# Output of a DFT surrogate for known or invented materials

[ML-HSE06+SOC] In0.0625Al0.6875Ga0.25Sb/Al0.8125Ga0.1875As0.1875Sb0.8125 on Al0.5625Ga0.4375Sb(001) (remark: this method failed a lab check): conduction band offset of Al0.8125Ga0.1875As0.1875Sb0.8125 with respect to In0.0625Al0.6875Ga0.25Sb = -0.1 eV